Calculated results with some random noise added

approximate HSE06 run on Hf0.5Zr0.5O2 in hafnia's polar orthorhombic form, with Hf and Zr in alternate (001) planes, Y at a site normally held by Zr adjacent to N substituting for O (remark: the host may rearrange around N_O–Y_Zr(+4); N_O–Y_Zr(+4) may not be converged) finished: E(+4/+3) − E_VBM = 0.8 eV
approximate HSE06 run on silicon, Sb_Si substitutional defect paired with a single Au atom replacing Si at nearest-neighbour distance finished: defect-pair binding energy for Au_Si(0) + Sb_Si(+1) → Au_Si–Sb_Si(+1) = 0.61 eV
approximate HSE06 run on wurtzite AlN, nearest-neighbor pair of yttrium replacing an aluminum atom and substitutional germanium on the aluminum sublattice finished: binding energy (Fermi level at the valence band's top) = 0 eV
approximate HSE06 run on baddeleyite-type HfO2, Mg_Hf-Y_Hf pair finished: transition level above valence band (-1/-3) = 1.62 eV
approximate HSE06 run on α-Al2O3, La on Al's site next to Ti on Al's site finished: ε(+3/+2) − E_V = 0.67 eV
approximate HSE06 run on 4H-SiC (P63mc), Ge-on-Si substitution with a single O interstitial as its nearest neighbour finished: transition level for 0/-2 relative to the VBM = 2.25 eV
approximate HSE06 run on α-quartz SiO2 (P3221), N_O-Cu_i pair finished: pair binding energy at total charge +1 = 1.64 eV
approximate HSE06 run on monoclinic ZrO2, vacancy left by a missing O atom with a single Ga atom replacing Zr as its nearest neighbour finished: transition level below conduction band (-1/-2) = 0.62 eV